At the ML-hybrid DFT (HSE06) level, CuSr2AsO3S (P4/nmm) shows a high-frequency dielectric constant of 5.0.

According to ML-r2SCAN+U and HSE06, FeYO3 (Pnma) has a high-frequency dielectric constant of 5.0.

According to ML-hybrid DFT (HSE06), La2SrSe4 (I-42d) has a high-frequency dielectric constant of 7.1.

According to ML-HSE06, on the structure from r2SCAN+rVV10, HgNaSbSe3 (P31m) has an ε∞ (HSE06) of 10.

According to ML-HSEsol, Ba4AsCl5 (Immm) has a high-frequency dielectric constant of 3.4.

At the ML-DFT (r2SCAN) level, TaYO4 (P2/c) shows a high-frequency dielectric constant of 4.3.

At the ML-r2SCAN+U and HSE06 level, V2SiO5 (P-1) shows a high-frequency dielectric constant of 4.0.

At the ML-hybrid DFT (HSE06) level, RuZnO4 (I-4) shows a high-frequency dielectric constant of 3.1.

At the ML-r2SCAN and HSE06 level, Cu3Ti2Sc4Sr4O17 (I4/mcm) shows a high-frequency dielectric constant of 4.5.

At the ML-hybrid DFT (HSE06) level, CuNa5O2S (P4/mmm) shows a high-frequency dielectric constant of 3.0.

At the ML-PBEsol+U level, Ni4Ti2SrO9 (Ama2) shows a high-frequency dielectric constant of 5.8.

According to ML-hybrid DFT (HSE06), ScVF6 (Fm-3m) has a high-frequency dielectric constant of 2.2.

At the ML-DFT (r2SCAN) level, In2ZnCl2F2 (C2/m) shows a high-frequency dielectric constant of 4.4.

According to ML-DFT (r2SCAN), Sr2Hf2Zn2Ge3O14 (I212121) has an electronic contribution to the dielectric constant from r2SCAN of 3.6.

According to ML-DFT (r2SCAN), Ca2MgTl2GePd2F10 (P21/c) has a high-frequency dielectric constant of 4.3.

At the ML-DFT (r2SCAN) level, Th2O9Nb2 (Cmce) shows a high-frequency dielectric constant of 4.4.

According to ML-DFT (r2SCAN), Sn4B4O7N4H2 (Pm) has an electronic contribution to the dielectric constant from r2SCAN of 3.9.

According to ML-r2SCAN+U, MoUO6 (P1) has a high-frequency dielectric constant of 4.4.

At the ML-r2SCAN+U and HSE06 level, ZnCrY2O8 (F222) shows a high-frequency dielectric constant of 4.1.

At the ML-DFT (r2SCAN) level, CsNpTaO6 (Imma) shows an electronic contribution to the dielectric constant from r2SCAN of 4.7.

At the ML-hybrid DFT (HSE06) level, TeS2 (C2) shows a high-frequency dielectric constant of 8.0.

According to ML-hybrid DFT (HSE06), SnKF5 (C2/c) has a high-frequency dielectric constant of 1.9.

According to ML-DFT (r2SCAN), Ga2Ni2O5 (R3m) has a high-frequency dielectric constant of 4.5.

According to ML-HSE06, on the structure from r2SCAN+rVV10, C32H26O6 (P-1) has an ε∞ (HSE06) of 3.1.